compound & theory & remark & conduction band lineup (In$_{0.375}$Al$_{0.625}$As$_{0.4375}$Sb$_{0.5625}$ measured from In$_{0.6875}$Ga$_{0.3125}$As$_{0.8125}$Sb$_{0.1875}$) [eV] \\
\hline
In0.6875Ga0.3125As0.8125Sb0.1875/In0.375Al0.625As0.4375Sb0.5625 on InP(001) & ML-HSE06+SOC & this method failed a lab check & 1.00 \\